Approximate values from a learned model for real and hypothetical materials (not simulated directly):

We ran ML-HSE06 + spin-orbit coupling on the Al0.5625Ga0.4375As0.9375Sb0.0625/InP interface, pseudomorphic on InP(001) (remark: this method failed a lab check) and found that its CBM of the second layer relative to the first layer is -0.43 eV.
We ran ML-r2SCAN+rVV10 on amorphous Si₀.₅₆Zr₀.₂₄Al₀.₂O₁.₀₇N₀.₅₅ (remark: a learned potential made the glass) and found that its Young modulus is 135 GPa.
When β-Al1.25In0.5Ga0.25O3/β-Al1.25Ga0.75O3 on β-Al0.75Ga1.25O3(001) is calculated with an ML model of a dielectric-dependent hybrid + spin-orbit coupling (remark: this method failed a lab check), the CBM of the second layer relative to the first layer is 0.77 eV.
When the (211) surface of Hf3Ge2 (P4/mbm, No. 127) is calculated with ML-DFT (r2SCAN), the WF is 3.93 eV.
We ran ML-DFT (r2SCAN) on amorphous Zr82Al12Mo6 (remark: a learned potential made the glass; the modulus is about 15% above a fully relaxed glass's) and found that its Young modulus is 75 GPa.
When Sr2HfO4 (I4/mmm, No. 139) is calculated with ML-DFT (r2SCAN), the ε_s is 44.8.
We ran ML-r2SCAN+rVV10 with HSE06 band edges on tetragonal HgCdTe2(001) [zincblende (100)] on an orthorhombic GeSe(001) substrate and found that its VBM of the film relative to the substrate is -0.20 eV.
We ran ML-HSE06 + spin-orbit coupling on the Si0.90625Ge0.09375/Si0.15625Ge0.84375 interface, pseudomorphic on GaAs(110) (remark: this method failed a lab check) and found that its VBM of the first layer relative to the second layer is -0.43 eV.
We ran ML-DFT (r2SCAN) on KRbCaSiS4 (P2_1, No. 4) (temperature: 300) and found that its isotropic average of the lattice thermal conductivity tensor at 300 K without isotopic disorder (phonon Boltzmann equation, r2SCAN meta-GGA) is 0.68 W m-1 K-1.
We ran ML-r2SCAN+rVV10 on ZrO2(110) (polar orthorhombic hafnia structure) with a Sb(0001) overlayer (remark: this method failed a lab check) and found that its interfacial work of separation is 0.52 J/m2.
When the (11-20) surface of Ba3W2O9 (R-3c) (from the bulk band edges) is calculated with ML-DFT (r2SCAN), the ionization potential is 4.70 eV.
When Sr3Ag2Sc2O5S2 (I4/mmm) is calculated with ML-DFT (r2SCAN), the G is 47.5 GPa.
We ran ML-DFT (r2SCAN) on Ba2CdTe3 (Cc) and found that its effective mass of electrons is 0.42 m0.
When Mg on Fe's site in FeSbO3 (P21/c) (in the growth that favours it most) is calculated with ML-r2SCAN with HSE06 band edges (remark: further charges may be stable), the formation energy with the Fermi level at midgap is 0.64 eV.
We ran ML-DFT (r2SCAN) on BaGe3 (Cmcm, No. 63) and found that its enthalpy of formation is -0.37 eV per atom.
When Ba4TiO6 (R-3c, No. 167) is calculated with ML-DFT (r2SCAN) (remark: without LO-TO splitting), the maximum zone-center phonon frequency (no LO-TO splitting) is 570 cm^-1.
We ran ML-r2SCAN+U and HSE06 on CaNi2WO6 (R3, No. 146) and found that its ε_s is 14.9.
We ran ML-r2SCAN+rVV10 on La2CrAs3 (Immm) and found that its enthalpy of formation is -1.24 eV per atom.
When the (20-23) surface of V4CN3 (P6_3/mmc, No. 194) is calculated with ML-DFT (r2SCAN), the surface energy is 3.15 J/m2.
We ran ML-hybrid DFT (HSE06) on amorphous (Sc2O3)0.375(SiO2)0.438(Al2O3)0.188 (remark: a learned potential made the glass) and found that its estimated electronic band gap taking tail states into account is 5.46 eV.
When Sr dissolved in Co (hcp) at 550 K is calculated with ML-DFT (r2SCAN), the free energy change per solute atom on segregation from the bulk to grain boundaries is -1.87 eV.
We ran ML-r2SCAN+D4 on Si3Sn3C4Se4 (P-3) (temperature: 300) and found that its isotropic average of the lattice thermal conductivity tensor at 300 K without isotopic disorder (phonon Boltzmann equation, r2SCAN meta-GGA) is 25.4 W m-1 K-1.
We ran ML-DFT (r2SCAN) on amorphous (TeO2)0.48(PbO)0.377(Bi2O3)0.143 (remark: a learned potential made the glass) and found that its DC dielectric constant is 21.9.
When the ZrZn/InGaAs2(001) interface is calculated with ML-DFT (r2SCAN), the energy per unit interface area is -0.26 J/m2.